Formula & Symmetry & Case & Functional & Result \\
\hline
triclinic ZrAl$_{3}$Te$_{3}$Mo$_{2}$F$_{10}$ & No. 2 & - & ML-HSE & ε$_{∞}$ 4.88 \\
rhombohedral CdGaSbTe & No. 160 & neutral Te vacancy defect, Te-rich conditions & ML-r²SCAN+rVV10 & E$_{form}$ 2.17 eV \\
monoclinic C$_{6}$H$_{14}$CoN$_{2}$O$_{5}$ & No. 15 & - & ML-r²SCAN+rVV10 & estimated band-gap energy 1.85 eV \\
orthorhombic SrNiPdO$_{4}$ & No. 74 & (1 0 1) slab & ML-r²SCAN+U & surface energy σ 0.96 J m-2 \\